Formula	Symmetry	Theory	Remark	Highest zone-center phonon [cm-1]
orthorhombic Mg2Ga2O5	Fdd2, orthorhombic	ML-r²SCAN	without LO-TO splitting	742
K2Ba6TaSbO12	R-3c	ML-r²SCAN	without LO-TO splitting	656